Estimates from a network trained on simulations (not simulated directly).

formula; symmetry; theory; remark; result
(0001)-oriented Tl2CuAs surface; R3m; ML-r2SCAN meta-GGA; -; OOH adsorption energy (r2SCAN) 3.78 eV
amorphous Sb18Ge15Se58S9; -; ML-r2SCAN+D3; a learned potential made the glass; formation energy per atom -0.18 eV per atom